Learned estimates of DFT results for materials that may not exist:

Crystal; Symmetry; Functional; Result
Fr2Na5O2Br3; I4/mmm; ML-r2SCAN + spin-orbit coupling; conduction-band spin splitting 0.0 meV
PdAu3Zn; P-1; ML-DFT-r2SCAN; transverse speed of sound 1.33 km s⁻¹
orthorhombic HfAlSe; #63; ML-DFT-r2SCAN; ε″ (interband, 5 eV) 10.8
rhombohedral Pt3Te4(0001)/Heusler Co2MnSn(110) junction; -; ML-r2SCAN+rVV10; contact potential difference 0.10 eV
orthorhombic Ti10MnNi4Ag3Rh2; #42; ML-DFT-r2SCAN; optical reflectivity R at 633 nm 51.9 %
monoclinic La6Ge2Te3Se; #12; ML-r2SCAN+rVV10; C13 44 GPa
C11H18N4O2Te2; P-1; ML-DFT-r2SCAN; r2SCAN band gap before spin-orbit correction 2.22 eV
orthorhombic Ba2Au3As; #69; ML-DFT-r2SCAN; optical reflectivity R at 550 nm 44.6 %